Estimates from a network trained on simulations for materials that may not exist (not simulated directly):

ML-r2SCAN with HSE06 band edges run on Rh2Ge–AlGaN2(000-1) interface (remark: this method failed a lab check) finished: Ec − EF at the interface = 2.5 eV
ML-r2SCAN with HSE06 band edges run on WIr3–InGaP2(001) interface (remark: this method failed a lab check) finished: Ec − EF at the interface = 0.8 eV
ML-r2SCAN with HSE06 band edges run on WNi4–diamond(111) interface (remark: this method failed a lab check) finished: Ec − EF at the interface = 4.4 eV
ML-r2SCAN with HSE06 band edges run on ZrCu5–6H-SiC(0001) interface (remark: this method failed a lab check) finished: Ec − EF at the interface = 1.2 eV
ML-r2SCAN with HSE06 band edges run on Cr3Ge–BP(001) interface (remark: this method failed a lab check) finished: Ec − EF at the interface = 1.1 eV
ML-r2SCAN with HSE06 band edges run on RhSn2 on N-terminated diamond(001) (remark: this method failed a lab check) finished: Ec − EF at the interface = 3.3 eV
ML-r2SCAN with HSE06 band edges run on Ir–H-terminated diamond(001) interface (remark: this method failed a lab check) finished: Ec − EF at the interface = 4.9 eV
ML-r2SCAN with HSE06 band edges run on YGa–diamond(001) interface (remark: this method failed a lab check) finished: Ec − EF at the interface = 4.2 eV
ML-r2SCAN with HSE06 band edges run on YIn on SiGe(110) (remark: this method failed a lab check) finished: Ec − EF at the interface = 0.6 eV
ML-r2SCAN with HSE06 band edges run on ZrSi on AlGaN2(0001) (remark: this method failed a lab check) finished: Ec − EF at the interface = 1.4 eV
ML-r2SCAN with HSE06 band edges run on TiCu–4H-SiC(000-1) interface (remark: this method failed a lab check) finished: Ec − EF at the interface = 1.0 eV
ML-r2SCAN with HSE06 band edges run on Re–ZnO(0001) interface (remark: this method failed a lab check) finished: Ec − EF at the interface = -0.2 eV
ML-r2SCAN with HSE06 band edges run on PdSn3–AlN(0001) interface (remark: this method failed a lab check) finished: Ec − EF at the interface = 2.4 eV
ML-r2SCAN with HSE06 band edges run on LaIr5–AlP(001) interface (remark: this method failed a lab check) finished: Ec − EF at the interface = 0.6 eV
ML-r2SCAN with HSE06 band edges run on MnCoSi on AlGaN2(0001) (remark: this method failed a lab check) finished: Ec − EF at the interface = 1.7 eV
ML-r2SCAN with HSE06 band edges run on Sb–AlN(000-1) interface (remark: this method failed a lab check) finished: Ec − EF at the interface = 2.9 eV
ML-r2SCAN with HSE06 band edges run on V2AlC–GaAs(001) interface (remark: this method failed a lab check) finished: Ec − EF at the interface = 0.5 eV
ML-r2SCAN with HSE06 band edges run on LaH2–H-terminated diamond(111) interface (remark: this method failed a lab check) finished: Ec − EF at the interface = 3.7 eV
ML-r2SCAN with HSE06 band edges run on Au5Sn on 4H-SiC(0001) (remark: this method failed a lab check) finished: Ec − EF at the interface = 1.5 eV
ML-r2SCAN with HSE06 band edges run on V3Si–GaN(0001) interface (remark: this method failed a lab check) finished: Ec − EF at the interface = 0.4 eV
ML-r2SCAN with HSE06 band edges run on AgZn–3C-SiC(110) interface (remark: this method failed a lab check) finished: Ec − EF at the interface = 0.7 eV
ML-r2SCAN with HSE06 band edges run on ZrCr2 on GaN(000-1) (remark: this method failed a lab check) finished: Ec − EF at the interface = 0.8 eV
ML-r2SCAN with HSE06 band edges run on RhTe on InP(001) (remark: this method failed a lab check) finished: Ec − EF at the interface = 0.4 eV
ML-r2SCAN with HSE06 band edges run on VPt2–ZnTe(110) interface (remark: this method failed a lab check) finished: Ec − EF at the interface = 1.1 eV